{"formula": "triclinic Cs2Se3Zr", "sg": "P-1, No. 2", "xc": "ML-r2SCAN+rVV10 shifted to the HSE06 gap", "Δn at 589 nm": 0.28}
{"formula": "triclinic AgO13Pr3Se2Tl", "sg": "P-1, No. 2", "xc": "ML-r2SCAN shifted to the HSE06 gap", "Δn at 589 nm": 0.32}